Surrogate-model predictions

Cu(111)–InTaO4(010) interface by surrogate r²SCAN+rVV10 (remark: this method failed a lab check: a work of adhesion's change between two substrates) -> interfacial cleavage energy 1.4 J/m^2
body-centered cubic Mo(110) on tetragonal Ti4O5(001) by surrogate r²SCAN+rVV10 -> work of separation (WoS) 2.9 J/m^2
tetragonal Ni3P(100) on tetragonal MoSi2(001) by surrogate r²SCAN+rVV10 -> work of separation (WoS) 3.6 J/m^2
P-6m2 WC(10-10) on Fdd2 Y3Ge5(001) by surrogate r²SCAN+rVV10 -> work of separation (WoS) 2.9 J/m^2
tetragonal Co2B(101) on fcc Cu(100) by surrogate r²SCAN+rVV10 -> work of separation (WoS) 3.7 J/m^2
cubic Li2S(111) on cubic HfO2(110) by surrogate r²SCAN+rVV10 -> work of separation (WoS) 1.4 J/m^2
tetragonal CoPt(101) on cubic LaMg(111) by surrogate r²SCAN+rVV10 -> work of separation (WoS) 3.4 J/m^2
hexagonal LaGa2(0001) on C49 ZrSi2(021) by surrogate r²SCAN+rVV10 -> work of separation (WoS) 2.5 J/m^2
Os(0001)–RuB2(210) interface by surrogate r²SCAN+rVV10 (remark: this method has passed no lab check, and failed one on pairs that react) -> interfacial cleavage energy 4.2 J/m^2
bct In(101) on cubic YB6(110) by surrogate r²SCAN+rVV10 -> work of separation (WoS) 1.6 J/m^2
orthorhombic TiSi(210) on tetragonal Co2B(101) by surrogate r²SCAN+rVV10 -> work of separation (WoS) 3.8 J/m^2
I41/a CaZnF4(001) on I4/mmm Ca2ZnN2(001) by surrogate r²SCAN+rVV10 -> work of separation (WoS) 0.9 J/m^2
P-3m1 CaMg2As2(10-11) on R-3m RbTbS2(10-14) by surrogate r²SCAN+rVV10 -> work of separation (WoS) 0.7 J/m^2
C2/m TiO(201) on I4/m Nb5Se4(100) by surrogate r²SCAN+rVV10 -> work of separation (WoS) 1.1 J/m^2
hexagonal close-packed Lu(0001) on tetragonal Sn(100) by surrogate r²SCAN+rVV10 -> work of separation (WoS) 2.6 J/m^2
A15 W(110) on cubic LaZn(100) by surrogate r²SCAN+rVV10 -> work of separation (WoS) 3.7 J/m^2
I4/mmm TiH2(101) on Fm-3m Pd(100) by surrogate r²SCAN+rVV10 -> work of separation (WoS) 3.8 J/m^2
tetragonal TaP(103) on γ-Ni(100) by surrogate r²SCAN+rVV10 -> work of separation (WoS) 3.9 J/m^2
orthorhombic YSi(111) on cubic Ge(110) by surrogate r²SCAN+rVV10 (remark: this method failed a lab check: work of separation) -> work of separation (WoS) 2 J/m^2
cubic SrHg(110) on tetragonal ZnGeAs2(110) by surrogate r²SCAN+rVV10 (remark: this method failed a lab check: work of separation) -> work of separation (WoS) 1.6 J/m^2
face-centered cubic Pd(110) on orthorhombic Hf3AlN(010) by surrogate r²SCAN+rVV10 -> work of separation (WoS) 5.4 J/m^2
Na(110)–Ti-terminated Ti5Si3(0001) interface by surrogate r²SCAN+rVV10 (remark: this method has passed no lab check, and failed one on pairs that react) -> interfacial cleavage energy 1.1 J/m^2
P-31m Ta2N(10-10) on R-3c LaCuO3(11-20) by surrogate r²SCAN+rVV10 -> work of separation (WoS) 5 J/m^2
hexagonal BaAg5(10-10) on face-centered cubic Pb(100) by surrogate r²SCAN+rVV10 -> work of separation (WoS) 1.2 J/m^2